However they are worded, all statements below give machine-learned estimates of the named method's results, not calculations or measurements. Some random noise has been added.

Result for one Bi atom in place of a host As atom and a single O interstitial side by side in InGaAs2, surrogate HSE06 level, neutral complex binding energy: 0.5 eV.
Based on surrogate HSE06, the binding energy (energy released when two neutral defects form a neutral pair) for the Bi_O substitutional defect as a nearest neighbour of a single Ba atom replacing Si in ZrSiO4 is estimated at 5.33 eV.
Question: For an interstitial Al atom next to Mn at an interstitial site in anatase TiO2, what is the neutral complex binding energy in surrogate HSE06? Answer: -0.3 eV.
Surrogate HSE06 binding energy (cost of moving the two defects far apart, all species neutral) for substitutional W on the Ge site with a single Si atom replacing O as its nearest neighbour in rutile GeO2: -1.1 eV.
